Estimates, from a fitted model

# ML-estimated highest phonon frequency ω_max [wavenumbers]; ML-estimated volume per atom [Å³/atom]; ML-estimated melting point [kelvin]; ML-estimated enthalpy of formation from the elements [eV per atom]
CrH12Br(N2F)2 3081 9.87 545 -0.74
KNOPd 1186 17.93 1002 -0.60
ruthenium iridium oxide Ru0.98Ir0.02O2 721 10.41 1752 -1.07
CdPO3 1086 13.34 1329 -2.09
BaAsO3 (Fm-3m) 792 16.28 1419 -2.38
LuMgVMoO8 973 13.04 1480 -2.73
Eu4Mn3O15Ta2 745 12.46 1955 -3.05
Rb4Ca3Ge2N6 (C2/m) 730 18.44 1275 -0.61
NY(TeO3)2 1090 14.87 1138 -1.69
AgLa4Lu intermetallic 132 32.8 1026 -0.14
strontium niobium zinc oxide Sr3Nb2ZnO9 823 12.86 1968 -3.04
titanium vanadium carbide TiV5C6 (C2/m) 741 9.40 2841 -0.62
CaH2RuClO3 2391 12.44 1030 -1.66
Ca3ZnN2O 696 15.43 1632 -1.52
gadolinium europium oxide GdEuO3 572 14.67 2418 -3.62
Hf0.936Zr0.104Mn1.06P0.9 408 14.74 2119 -0.96
titanium iron oxide Ti6Fe2O 470 14.05 1695 -0.79
PrAl3B4O12 1382 9.19 1555 -3.17
aluminum indium nitride Al0.91In0.09N 792 10.86 2396 -1.48
beryllium thallium antimonide BeTlSb 429 23.4 826 0.04
barium cadmium sulfide Ba2CdS5 408 26.8 1253 -1.47
niobium yttrium bismuth oxide Nb0.92Y0.08BiO4 886 13.60 1428 -2.25
PdSiPt3 388 14.71 1552 -0.47
In2PtC4N4 2448 19.51 735 0.20
Tl3As0.95P0.05O4 (P6_3) 819 19.92 813 -1.18
ZnFe5Se8 284 19.57 1187 -0.45
NdPbRh intermetallic (F-43m) 177 22.7 1568 -0.74
PrCuNi6Ge4S6 360 15.55 1233 -0.60
magnesium molybdenum fluoride MgMoF6 648 13.55 1074 -3.10
yttrium aluminum nitride Y0.3Al0.7N 808 11.92 2163 -1.65
PdFe2O4 669 11.03 1592 -1.42
Zn2OsH6 1956 8.11 740 -0.05